Surrogate-model predictions

Within surrogate HSE, B on Si's site next to interstitial vanadium (V, which isn't a vacancy) in diamond cubic Si [Fd-3m] is found to have an E$_{bind}$ (positive means attraction) for neutral defects of 1.54 eV. Within estimated HSE, a substitutional Li impurity at the Zn site next to a N interstitial in zincblende ZnS [No. 216] is found to have an E$_{bind}$ (positive means attraction) for E$_{F}$ at the VBM of 1.56 eV. Within ML-HSE, F on S's site next to Ni on Mo's site in 2H-MoS2 [P63/mmc] is found to have an E$_{bind}$ (positive means attraction) for neutral defects of 1.22 eV. Within ML-predicted HSE, a substitutional Se impurity at the As site next to a substitutional Ti impurity at the Ga site in zincblende GaAs is found to have an E$_{bind}$ (positive means attraction) for E$_{F}$ at the VBM of -0.37 eV. Within ML-predicted HSE, a substitutional Be impurity at the Al site next to a substitutional Ta impurity at the Al site in theta-Al$_{2}$O$_{3}$ is found to have an E$_{bind}$ (positive means attraction) for Be$_{Al}^{-}$ + Ta$_{Al}^{2+}$ -> (Be$_{Al}$–Ta$_{Al}$)$^{+}$ of 1.26 eV. A substitutional Mn impurity at the Hf site next to a substitutional Ta impurity at the Hf site in baddeleyite-type HfO$_{2}$ was studied in surrogate HSE, where its E$_{bind}$ (positive means attraction) for neutral defects equals 3.01 eV. Interstitial Cu next to interstitial Li in 4H-SiC [P63mc] was studied in estimated HSE, where its E$_{bind}$ (positive means attraction) for neutral defects equals 1.8 eV. Within ML-HSE, a Bi substitutional next to a Sc substitutional in cubic diamond (C) is found to have an E$_{bind}$ (positive means attraction) for Bi$_{C}^{+}$ + Sc$_{C}^{0}$ -> (Bi$_{C}$–Sc$_{C}$)$^{+}$ of 2.64 eV. Ag on Si's site next to O on N's site in β-Si3N4 [P63/m] was studied in ML-predicted HSE, where its E$_{bind}$ (positive means attraction) for Ag$_{Si}^{0}$ + O$_{N}^{+}$ -> (Ag$_{Si}$–O$_{N}$)$^{+}$ equals 1.25 eV. A substitutional K impurity at the Y site next to a substitutional P impurity at the Y site in cubic Y$_{2}$O$_{3}$ [No. 206] was studied in surrogate HSE, where its E$_{bind}$ (positive means attraction) for neutral defects equals 6.75 eV. Within ML-predicted HSE, As on Si's site next to interstitial Na in α-quartz SiO2 [P3221] is found to have an E$_{bind}$ (positive means attraction) for E$_{F}$ at the CBM of 0.82 eV. Within ML-HSE, a Pd substitutional next to a Te substitutional in diamond-cubic Ge [No. 227] is found to have an E$_{bind}$ (positive means attraction) for Pd$_{Ge}^{2-}$ + Te$_{Ge}^{2+}$ -> (Pd$_{Ge}$–Te$_{Ge}$)$^{0}$ of 1.49 eV. Within ML-HSE, a substitutional As impurity at the N site next to a substitutional Y impurity at the Ga site in hexagonal GaN is found to have an E$_{bind}$ (positive means attraction) for As$_{N}^{+}$ + Y$_{Ga}^{0}$ + h⁺ -> (As$_{N}$–Y$_{Ga}$)$^{2+}$ of -0.04 eV. Ag on Ga's site next to N on O's site in beta-Ga2O3 [C2/m] was studied in ML-estimated HSE, where its E$_{bind}$ (positive means attraction) for neutral defects equals 1.55 eV. Within estimated HSE, a substitutional Be impurity at the Mg site next to a substitutional Y impurity at the Mg site in rocksalt MgO is found to have an E$_{bind}$ (positive means attraction) for Be$_{Mg}^{+}$ + Y$_{Mg}^{+}$ -> (Be$_{Mg}$–Y$_{Mg}$)$^{2+}$ of -0.04 eV. A substitutional Ca impurity at the In site next to a vacant O site in bixbyite In$_{2}$O$_{3}$ [No. 206] was studied in estimated HSE, where its E$_{bind}$ (positive means attraction) for E$_{F}$ at the CBM equals 0.94 eV. A substitutional Sr impurity at the In site next to a vacant P site in ZB InP was studied in estimated HSE, where its E$_{bind}$ (positive means attraction) for Sr$_{In}^{-}$ + Va$_{P}^{3+}$ -> (Sr$_{In}$–Va$_{P}$)$^{2+}$ equals 1.45 eV. Within ML-HSE, La on Hf's site next to interstitial Be in HfZrO4 [Pc] (an ordered alloy) is found to have an E$_{bind}$ (positive means attraction) for La$_{Hf}^{-}$ + Be$_{i}^{2-}$ -> (La$_{Hf}$–Be$_{i}$)$^{3-}$ of 0.3 eV. Within surrogate HSE, a substitutional Re impurity at the In site next to a vacant In site in monoclinic InGaZnO$_{4}$ [No. 10] (long-range-ordered alloy) is found to have an E$_{bind}$ (positive means attraction) for Re$_{In}^{2+}$ + Va$_{In}^{3-}$ -> (Re$_{In}$–Va$_{In}$)$^{-}$ of 2.6 eV. Within estimated HSE, a substitutional Nb impurity at the Al site next to a substitutional Zr impurity at the Al site in wurtzite AlN [No. 186] is found to have an E$_{bind}$ (positive means attraction) for Nb$_{Al}^{0}$ + Zr$_{Al}^{0}$ -> (Nb$_{Al}$–Zr$_{Al}$)$^{0}$ of 1.05 eV. A substitutional Be impurity at the Si site next to a substitutional Sc impurity at the Si site in zircon-type ZrSiO$_{4}$ was studied in ML-estimated HSE, where its E$_{bind}$ (positive means attraction) for Be$_{Si}^{0}$ + Sc$_{Si}^{0}$ -> (Be$_{Si}$–Sc$_{Si}$)$^{0}$ equals 1.34 eV. Within surrogate HSE, a substitutional Ga impurity at the Zr site next to a substitutional Na impurity at the Zr site in monoclinic ZrO$_{2}$ is found to have an E$_{bind}$ (positive means attraction) for Ga$_{Zr}^{-}$ + Na$_{Zr}^{3-}$ -> (Ga$_{Zr}$–Na$_{Zr}$)$^{4-}$ of -0.18 eV. A substitutional Sn impurity at the Ge site next to a Mn interstitial in zincblende Si$_{0.5}$Ge$_{0.5}$ (long-range-ordered alloy) was studied in ML-HSE, where its E$_{bind}$ (positive means attraction) for Sn$_{Ge}^{0}$ + Mn$_{i}^{2+}$ -> (Sn$_{Ge}$–Mn$_{i}$)$^{2+}$ equals 0.11 eV. Within ML-estimated HSE, a substitutional Fe impurity at the Ti site next to a substitutional Sb impurity at the Sr site in tetragonal SrTiO$_{3}$ [No. 140] is found to have an E$_{bind}$ (positive means attraction) for Fe$_{Ti}^{-}$ + Sb$_{Sr}^{3+}$ -> (Fe$_{Ti}$–Sb$_{Sr}$)$^{2+}$ of 0.22 eV. Ba on In's site next to P on Ga's site in CuAu-I ordered InGaAs2 [P-4m2] (an ordered alloy) was studied in ML-HSE, where its E$_{bind}$ (positive means attraction) for Ba$_{In}^{-}$ + P$_{Ga}^{2+}$ -> (Ba$_{In}$–P$_{Ga}$)$^{+}$ equals 0.85 eV. Within surrogate HSE, a substitutional F impurity at the P site next to a substitutional Te impurity at the P site in zincblende GaP [No. 216] is found to have an E$_{bind}$ (positive means attraction) for F$_{P}^{2-}$ + Te$_{P}^{+}$ -> (F$_{P}$–Te$_{P}$)$^{-}$ of 1.35 eV. Within surrogate HSE, Al on Ge's site next to Mg on Ge's site in α-quartz GeO2 [P3121] is found to have an E$_{bind}$ (positive means attraction) for Al$_{Ge}^{-}$ + Mg$_{Ge}^{0}$ -> (Al$_{Ge}$–Mg$_{Ge}$)$^{-}$ of 0.77 eV. Within ML-predicted HSE, S on N's site next to interstitial F in h-BN [P63/mmc] is found to have an E$_{bind}$ (positive means attraction) for S$_{N}^{+}$ + F$_{i}^{-}$ -> (S$_{N}$–F$_{i}$)$^{0}$ of 1.91 eV. A substitutional C impurity at the Cu site next to a vacant Cu site in cuprite (Cu$_{2}$O) was studied in surrogate HSE, where its E$_{bind}$ (positive means attraction) for neutral defects equals 1.99 eV.